Estimated by a model fitted to DFT

When the nearest-neighbour pair of an interstitial O atom and substitutional Y on the Ga site in β-Ga2O3 is calculated with ML-estimated HSE06, the neutral binding energy is 0.42 eV. When Sn on Al's site next to Ti on Al's site in wurtzite AlN (space group P63mc) is calculated with estimated HSE06, the binding energy (positive if they attract) (between neutral defects) is 0.66 eV. When a complex of germanium on the boron site and molybdenum at a boron site in c-BN is calculated with ML-HSE06, the binding energy for all-neutral constituents is 1.78 eV. When the B_In-O_P pair in zinc-blende InP is calculated with ML-predicted HSE06, the binding energy of the complex formed via B_In(0) + O_P(0) → B_In–O_P(0) is 0.36 eV. We ran ML-predicted HSE06 on the Sn_Ca-F_i complex in cubic CaF2 and found that its pair binding energy at total charge -1 is 0.31 eV. We ran ML-predicted HSE06 on an interstitial K atom paired with one F atom in place of a host O atom at nearest-neighbour distance in θ-Al2O3 and found that its binding energy (Fermi level at mid-gap) is -0.46 eV. We ran ML-estimated HSE06 on a nearest-neighbor pair of carbon substituting for nitrogen and arsenic on the gallium site in wurtzite GaN and found that its binding energy of the complex formed via As_Ga(0) + C_N(-1) → As_Ga–C_N(-1) is 0.7 eV. We ran ML-HSE06 on the Na_Hf-Ni_i pair in monoclinic HfO2 and found that its E_B (neutral) is 5.76 eV. We ran ML-HSE06 on a nearest-neighbor pair of interstitial O and a B_Si substitution in α-quartz SiO2 and found that its reaction energy gain for B_Si(0) + O_i(0) → B_Si–O_i(0) is 1.99 eV. We ran ML-HSE06 on Ca on Zn's site next to Na on Zn's site in wurtzite ZnO (space group P63mc) and found that its binding energy of the complex formed via Ca_Zn(0) + Na_Zn(-1) → Ca_Zn–Na_Zn(-1) is -0.07 eV. We ran surrogate HSE06 on Cu on Si's site next to Sn on Si's site in zircon-type HfSiO4 and found that its charge-neutral pair binding energy is 0.21 eV.